Estimates, from a fitted model

CaF15Fe3Mo's ML-estimated compression modulus is 33.6 GPa.
Sample: Fe7TiS12. Known ML-estimated bulk modulus B: 61 GPa.
Ba0.92Ni4Sb5.9Sn6.1's ML-estimated incompressibility is 104 gigapascals.
The tabulated ML-estimated bulk modulus of YMn0.4Ga0.6O3 is 240 GPa.